{"compound": "CaCrO₃", "space_group": "P4/mbm", "method": "ML-PBEsol+U, on the structure from r²SCAN+U", "high-frequency dielectric constant ε∞": 11}
{"compound": "Ga₂SiO₃", "space_group": "P1̄", "method": "ML-r²SCAN", "clamped-ion permittivity ε∞ computed with the r2SCAN functional": 6.2}
{"compound": "Gd₂NbInSi₂O₁₀", "space_group": "P1̄", "method": "ML-HSE", "high-frequency dielectric constant ε∞": 3.9}
{"compound": "ZnPdZr₂F₁₁", "space_group": "P1̄", "method": "ML-HSE", "high-frequency dielectric constant ε∞": 2.3}
{"compound": "scandium orthotantalate", "space_group": "Pnc2", "method": "ML-HSE", "high-frequency dielectric constant ε∞": 4.4}
{"compound": "Dy2NiZrO6", "space_group": "P21/c", "method": "ML-PBE0", "high-frequency dielectric constant ε∞": 4.2}
{"compound": "Sr3Gd4O9", "space_group": "R32", "method": "ML-HSE", "high-frequency dielectric constant ε∞": 3.6}
{"compound": "Sr₂B₂S₅", "space_group": "P1", "method": "ML-HSE", "high-frequency dielectric constant ε∞": 4.0}
{"compound": "Na₂MgTiS₄", "space_group": "P2₁", "method": "ML-r²SCAN and r²SCAN+rVV10", "high-frequency dielectric constant ε∞": 4.2}
{"compound": "LuMg₂Ti₃MnO₁₁", "space_group": "P1̄", "method": "ML-HSE", "high-frequency dielectric constant ε∞": 4.4}
{"compound": "AgGa5S8", "space_group": "P-42m", "method": "ML-HSE", "high-frequency dielectric constant ε∞": 5.4}
{"compound": "Ra6SrNi2O9", "space_group": "P2/m", "method": "ML-PBEsol+U, on the structure from r²SCAN+U", "high-frequency dielectric constant ε∞": 4.9}
{"compound": "YMg₃Be₃F₁₅", "space_group": "P1̄", "method": "ML-r²SCAN", "clamped-ion permittivity ε∞ computed with the r2SCAN functional": 2.0}
{"compound": "Y₂GeWO₈", "space_group": "P2₁", "method": "ML-HSE", "high-frequency dielectric constant ε∞": 3.9}
{"compound": "GaSnTaO₆", "space_group": "Pna2₁", "method": "ML-r²SCAN", "high-frequency dielectric constant ε∞": 4.4}
{"compound": "FeTi₂TaO₈", "space_group": "Amm2", "method": "ML-PBEsol+U, on the structure from r²SCAN+U", "high-frequency dielectric constant ε∞": 7.2}
{"compound": "AlTiBr3", "space_group": "C2/m", "method": "ML-r²SCAN", "clamped-ion permittivity ε∞ computed with the r2SCAN functional": 4.7}
{"compound": "Mg14ZnNiSe16", "space_group": "Pmmm", "method": "ML-r²SCAN+U and HSE06", "high-frequency dielectric constant ε∞": 6.0}
{"compound": "NiSc₃O₆", "space_group": "P1̄", "method": "ML-HSE", "high-frequency dielectric constant ε∞": 4.9}
{"compound": "Li₄La₄Y₂Ag₂Se₃S₉", "space_group": "Cm", "method": "ML-r²SCAN and r²SCAN+rVV10", "high-frequency dielectric constant ε∞": 6.1}
{"compound": "BaTi(PO₄)₂", "space_group": "C2/m", "method": "ML-HSE", "high-frequency dielectric constant ε∞": 3.1}
{"compound": "CuInF6", "space_group": "P21", "method": "ML-HSE", "high-frequency dielectric constant ε∞": 2.8}
{"compound": "LiInGe₂O₆", "space_group": "P1", "method": "ML-r²SCAN", "high-frequency dielectric constant ε∞": 3.5}
{"compound": "sodium metaantimonite", "space_group": "Fd3̄m", "method": "ML-r²SCAN", "high-frequency dielectric constant ε∞": 3.9}